Rough figures, taken from calculations and perturbed at random.

For a MoₓW₁₋ₓS₂ (x = 0.25)/MoTe₂ heterobilayer, the conduction band offset ΔE_c (positive if lower in MoTe₂) expected from approximate r2SCAN+rVV10 with HSE06 band edges is -0.11 eV.
With approximate r2SCAN+rVV10 with HSE06 band edges, the conduction band offset ΔE_c (positive if lower in ZrSe₂) for a GaS/ZrSe₂ heterobilayer is about 1.3 eV.
For reference, the approximate r2SCAN+rVV10 with HSE06 band edges conduction band offset ΔE_c (positive if lower in MoS₂) for a MoₓW₁₋ₓTe₂ (x = 0.25)/MoS₂ heterobilayer is -0.17 eV.
We report the approximate r2SCAN+rVV10 with HSE06 band edges conduction band offset ΔE_c (positive if lower in MoTeSe) for a BiBrTe/MoTeSe heterobilayer as about -0.40 eV.
What does approximate r2SCAN+rVV10 with HSE06 band edges give for the conduction band offset ΔE_c (positive if lower in MoTe₂) of a MoSi₂N₄/MoTe₂ heterobilayer? 0.11 eV.
For a MoTeSe/CdPSe₃ heterobilayer, the conduction band offset ΔE_c (positive if lower in CdPSe₃) at the approximate r2SCAN+rVV10 with HSE06 band edges level of theory is about -0.4 eV.
The approximate r2SCAN+rVV10 with HSE06 band edges data give the conduction band offset ΔE_c (positive if lower in PtSe₂) for a HfNI/PtSe₂ heterobilayer as about 0.2 eV.
Result for a MoTeS/MoₓW₁₋ₓS₂ (x = 0.75) heterobilayer, approximate r2SCAN+rVV10 with HSE06 band edges level, conduction band offset ΔE_c (positive if lower in Mo₀.₇₅W₀.₂₅S₂): about -0.84 eV.
This section concerns a ZrSSe/MoₓW₁₋ₓSe₂ (x = 0.25) heterobilayer, whose conduction band offset ΔE_c (positive if lower in Mo₀.₂₅W₀.₇₅Se₂) in approximate r2SCAN+rVV10 with HSE06 band edges is -1.20 eV.
Question: For a ZrSe₂/PtSeTe heterobilayer (remark: unreliable, as it has next to no gap), what is the conduction band offset ΔE_c (positive if lower in PtSeTe) in approximate r2SCAN+rVV10 with HSE06 band edges? Answer: about -1.1 eV.
Applied to PtSSe on ZrSeS, approximate r2SCAN+rVV10 with HSE06 band edges gives the conduction band offset ΔE_c (positive if lower in ZrSeS) as 0.4 eV.
Method: approximate r2SCAN+rVV10 with HSE06 band edges; property: conduction band offset ΔE_c (positive if lower in InSe); structure: a BN/InSe heterobilayer; value: about 3.26 eV.
The value we adopt for the approximate r2SCAN+rVV10 with HSE06 band edges conduction band offset ΔE_c (positive if lower in MoS₂) of a Bi₂Te₂Se/MoS₂ heterobilayer is -0.98 eV.
Within approximate r2SCAN+rVV10 with HSE06 band edges, the conduction band offset ΔE_c (positive if lower in PtTe₂) for Mo0.5W0.5Te2 on PtTe2 comes to 0.56 eV.
Q: What is the approximate r2SCAN+rVV10 with HSE06 band edges conduction band offset ΔE_c (positive if lower in In₂Se₃-tet) for a Bi₂Te₂S/In2Se3-tet heterobilayer? A: -1.0 eV.
For BiITe on GaS, the approximate r2SCAN+rVV10 with HSE06 band edges conduction band offset ΔE_c (positive if lower in GaS) is about -1.58 eV.
In the approximate r2SCAN+rVV10 with HSE06 band edges description of ZrSe3 on WSi2N4, the conduction band offset ΔE_c (positive if lower in WSi₂N₄) is about -1.53 eV.
Property: conduction band offset ΔE_c (positive if lower in SnSe); system: a HfNI/SnSe heterobilayer; approximate r2SCAN+rVV10 with HSE06 band edges value: -0.56 eV.
